Predictions of a model fitted to DFT for real and hypothetical materials (not simulated directly)

When Zn2Si4GeAs7P in C2/c is calculated with ML-DFT-HSE06, the optical dielectric constant is 11.2.
We ran ML-r2SCAN and r2SCAN+rVV10 on Ag2Se3Si in Cc and found that its optical dielectric constant is 7.60.
We ran ML-DFT-r2SCAN on Ba3Ga8O23Po3Zr in Ama2 and found that its optical dielectric constant is 3.79.
We ran ML-DFT-r2SCAN on Na6MgBr8 in Fm-3m and found that its electronic dielectric permittivity εel (r2SCAN meta-GGA) is 2.69.
We ran ML-DFT-r2SCAN on BaMnSe4Sn2 in Cmcm and found that its electronic dielectric permittivity εel (r2SCAN meta-GGA) is 10.9.
We ran ML-DFT-r2SCAN on BiGeO6Ta in P312 and found that its optical dielectric constant is 5.05.
We ran ML-DFT-HSE06 on CdO3Sc in P21/c and found that its optical dielectric constant is 4.44.
When BaMg7O32Zn24 in P1 is calculated with ML-r2SCANh, the optical dielectric constant is 3.57.
When CaHO4Sb in P1 is calculated with ML-DFT-r2SCAN, the optical dielectric constant is 3.25.
We ran ML-DFT-r2SCAN on ZrIn2NiGe2Se4S4 in P-1 and found that its electronic dielectric permittivity εel (r2SCAN meta-GGA) is 8.9.
When Er(OH)Se in R3 is calculated with ML-DFT-HSE06, the optical dielectric constant is 5.00.
We ran ML-DFT-r2SCAN on Cs2NaInP2 in P-3 and found that its electronic dielectric permittivity εel (r2SCAN meta-GGA) is 6.13.